Au on AlN(0001)
functional: ML-r2SCAN
interfacial energy σ: 1.80 J/m2

film of V3B2 on diamond(111)
functional: ML-r2SCAN
interfacial energy σ: 3.73 J/m2

RuO2 on In2AsP(001)
functional: ML-r2SCAN
interfacial energy σ: -1.58 J/m2

Rh on diamond(110)
functional: ML-r2SCAN
interfacial energy σ: 3.81 J/m2

film of ScSi on AlGaSb2(001)
functional: ML-r2SCAN
interfacial energy σ: 0.38 J/m2

film of HfSi on InGaP2(110)
functional: ML-r2SCAN
interfacial energy σ: 0.69 J/m2

film of Ti2Ga on CdTe(110)
functional: ML-r2SCAN
interfacial energy σ: 0.69 J/m2

film of TaAl3 on β-Ga2O3(-201)
functional: ML-r2SCAN
interfacial energy σ: -2.83 J/m2

MoNi3 on In2AsP(001)
functional: ML-r2SCAN
interfacial energy σ: 0.45 J/m2

film of ScNiGa2 on Ge(100)
functional: ML-r2SCAN
interfacial energy σ: 0.62 J/m2

film of VN on ZnS(001)
functional: ML-r2SCAN
interfacial energy σ: 0.67 J/m2

film of RhPb on SiGe(110)
functional: ML-r2SCAN
interfacial energy σ: -0.33 J/m2